Estimated by a model fitted to DFT

Dy (10$\bar{1}$0) [P6$_{3}$/mmc]/NdSe$_{2}$ (100) [P2$_{1}$/c]
functional: ML-estimated r2SCAN+rVV10
remark: this method failed a lab check: work of separation
work of separation: 1.77 J/m²

Fm-3m TaC(100) on Pmn21 Te2SO7(010)
functional: ML-estimated r2SCAN+rVV10
remark: this method failed a lab check: work of separation
work of separation: 0.7 J/m²

KLuS$_{2}$ (10$\bar{1}$4) [R$\bar{3}$m]/PrOCl (001) [P4/nmm]
functional: ML-estimated r2SCAN+rVV10
work of separation: 0.6 J/m²

YB$_{6}$ (111) [Pm$\bar{3}$m]/SrHg (110) [Pm$\bar{3}$m]
functional: ML-estimated r2SCAN+rVV10
work of separation: 1.21 J/m²

Im-3m Fe(100) on Pnma TlF3(101)
functional: ML-estimated r2SCAN+rVV10
remark: this method failed a lab check: work of separation
work of separation: 3.28 J/m²

P-62m TaN(10-11) on Cmcm ZrTe5(010)
functional: ML-estimated r2SCAN+rVV10
work of separation: 0.88 J/m²

Ce (001) bonded to LiTaO$_{3}$ (11$\bar{2}$0)
functional: ML-estimated r2SCAN+rVV10
remark: this method failed a lab check: a work of adhesion's change between two substrates
work of separation: 1.98 J/m²

TaP (001) [I4$_{1}$md]/SrSi$_{6}$N$_{8}$ (100) [Imm2]
functional: ML-estimated r2SCAN+rVV10
remark: this method failed a lab check: work of separation
work of separation: 3.68 J/m²

Cu (110) [Fm$\bar{3}$m]/Ag$_{3}$Sn (100) [Pmmn]
functional: ML-estimated r2SCAN+rVV10
work of separation: 2.47 J/m²

Cu$_{3}$Sn (021) [Pmmn]/W (100) [Im$\bar{3}$m]
functional: ML-estimated r2SCAN+rVV10
work of separation: 3.8 J/m²

MoC (10$\bar{1}$0) [P$\bar{6}$m2]/LaMg (100) [Pm$\bar{3}$m]
functional: ML-estimated r2SCAN+rVV10
work of separation: 4.1 J/m²

PtGe (001) [Pnma]/CaHBr (001) [P4/nmm]
functional: ML-estimated r2SCAN+rVV10
remark: this method failed a lab check: work of separation
work of separation: 0.23 J/m²

Mo (110) bonded to HfSi (210)
functional: ML-estimated r2SCAN+rVV10
remark: this method has passed no lab check, and failed one on pairs that react
work of separation: 4.09 J/m²

I-42m V3S(101) on Fm-3m AcH2(110)
functional: ML-estimated r2SCAN+rVV10
work of separation: 1.62 J/m²

InS (010) [Pnnm]/HfGeTe$_{4}$ (010) [Cmc2$_{1}$]
functional: ML-estimated r2SCAN+rVV10
work of separation: 0.29 J/m²

R-3m SrCN2(01-12) on P-3m1 MgAl2C2(10-11)
functional: ML-estimated r2SCAN+rVV10
work of separation: 1.02 J/m²